Surrogate-model predictions

HfZrO4 (Pc), W on Zr's site next to interstitial Be, an ordered alloy by ML-estimated HSE06 (remark: shallow levels aren't counted) -> (0/2+) defect level above the top of the valence band 4.26 eV
rutile titanium(IV) oxide (P42/mnm, #136), tin substituting for titanium adjacent to tungsten substituting for titanium (Sn_Ti–W_Ti) by ML-predicted HSE06 -> E_bind (positive if bound) for Sn_Ti⁰ + W_Ti²⁺ → (Sn_Ti-W_Ti)²⁺ 0.02 eV
hafnium(IV) silicate (I41/amd, #141), gallium substituting for hafnium adjacent to lanthanum substituting for hafnium (Ga_Hf–La_Hf) by surrogate HSE06 -> E_bind (positive if bound) for Ga_Hf⁰ + La_Hf⁻ → (Ga_Hf-La_Hf)⁻ 0.46 eV
aluminum(III) oxide (R-3c, #167), vacancy-mediated manganese diffusion on the aluminum sublattice, corundum, q=-3 by ML-r2SCAN -> migration barrier 2.51 eV
aluminium arsenide, phosphorus diffusing interstitially, q=-1 by ML-predicted r2SCAN -> migration barrier 0.9 eV
gallium monoarsenide, tellurium diffusing interstitially, q=+1 by surrogate r2SCAN -> migration barrier 1.06 eV
cubic diamond (carbon), substitutional chlorine adjacent to substitutional platinum (Cl_C–Pt_C) by ML-estimated HSE06 -> E_bind (positive if bound) for EF at the VBM 0.6 eV
ferroelectric orthorhombic hafnium(IV) oxide, beryllium substituting for hafnium adjacent to scandium substituting for hafnium (Be_Hf–Sc_Hf) by ML-HSE06 (remark: shallow levels aren't counted) -> (3-/-) defect level above the top of the valence band 1.83 eV
alpha-tin(II) oxide (P4/nmm, #129), nitrogen substituting for oxygen adjacent to the hydrogen interstitial (N_O–H_i) by estimated HSE06 -> E_bind (positive if bound) for neutral defects 1.61 eV
4H-carborundum (P63mc, #186), beryllium substituting for silicon adjacent to tantalum substituting for carbon (Be_Si–Ta_C) by surrogate HSE06 (remark: shallow levels aren't counted) -> (0/+) defect level above the top of the valence band 0.69 eV
monoclinic gallium sesquioxide, copper interstitial adjacent to a gallium self-interstitial (Cu_i–Ga_i) by ML-predicted HSE06 -> E_bind (positive if bound) for EF at midgap -0.7 eV
zirconium(IV) silicate (I41/amd, #141), palladium diffusing interstitially, zircon-type, q=+1 by ML-HSE06 -> migration barrier 0.41 eV
rutile germanium(IV) oxide, iron substituting for germanium adjacent to lutetium substituting for germanium (Fe_Ge–Lu_Ge) by ML-HSE06 (remark: shallow levels aren't counted) -> (0/+) defect level above the top of the valence band 0.64 eV
ZnSe (F-43m), W migration by the interstitial mechanism, zinc-blende, charge 0 by surrogate r2SCAN -> migration barrier 1.11 eV
zinc-blende boron nitride, fluorine interstitial adjacent to the fluorine interstitial (F_i–F_i) by ML-HSE06 -> E_bind (positive if bound) for F_i⁺ + F_i⁺ → (F_i-F_i)²⁺ 1.46 eV
fluorite calcium difluoride, bromine substituting for fluorine adjacent to sodium substituting for calcium (Br_F–Na_Ca) by ML-estimated HSE06 (remark: shallow levels aren't counted) -> (2+/3+) defect level above the top of the valence band 0.62 eV
gallium mononitride, carbon substituting for nitrogen adjacent to fluorine substituting for nitrogen (C_N–F_N) by ML-estimated HSE06 -> E_bind (positive if bound) for EF at the CBM 0.42 eV
cubic zinc monosulfide, gallium substituting for sulfur adjacent to the nitrogen interstitial (Ga_S–N_i) by surrogate HSE06 (remark: shallow levels aren't counted) -> (0/2+) defect level above the top of the valence band 1.03 eV
bromellite (beryllium monoxide), molybdenum substituting for beryllium adjacent to tellurium substituting for oxygen (Mo_Be–Te_O) by ML-HSE06 -> E_bind (positive if bound) for Mo_Be⁺ + Te_O⁰ → (Mo_Be-Te_O)⁺ 1.05 eV
indium monophosphide, rhenium substituting for indium adjacent to the potassium interstitial (Re_In–K_i) by ML-predicted HSE06 (remark: shallow levels aren't counted) -> (+/2+) defect level below the bottom of the conduction band 0.66 eV
elemental silicon, substitutional boron adjacent to substitutional palladium (B_Si–Pd_Si) by ML-estimated HSE06 -> E_bind (positive if bound) for B_Si⁻ + Pd_Si⁺ → (B_Si-Pd_Si)⁰ 0.45 eV
cubic Y2O3 (Ia-3), Mg on Y's site next to W on Y's site by estimated HSE06 -> E_bind (positive if bound) for neutral defects 3.98 eV
aluminium nitride, sulfur substituting for nitrogen adjacent to the chromium interstitial (S_N–Cr_i) by ML-HSE06 (remark: shallow levels aren't counted) -> (2+/3+) defect level above the top of the valence band 1.29 eV
alpha-quartz silicon(IV) oxide (P3221, #154), gallium substituting for silicon adjacent to sodium substituting for silicon (Ga_Si–Na_Si) by estimated HSE06 (remark: shallow levels aren't counted) -> (2-/-) defect level below the bottom of the conduction band 4.77 eV